Estimates, from a fitted model

What's the ML-estimated fundamental band gap of KTi2Bi0.25Pr0.75O6? It's 2.72 eV.
ML-estimated C_11 [TlMnAgF4] = 78 GPa
Zn0.982Co0.018O2H2 is associated with an ML-estimated C11 of 83 gigapascals.
The ML-estimated high-frequency dielectric constant of FeI3 at room temperature is 5.3.
Summary
Ag2Hg3Se4
ML-estimated bandgap: 0.70 eV
NbSiRu2 has an ML-estimated formation enthalpy of -0.62 eV/atom.
Working with F-43m GaAs0.73P0.27? Remember its ML-estimated band gap is 1.93 eV.
Caption: CsZnF4 unit cell. ML-estimated polycrystalline bulk modulus: 33 GPa.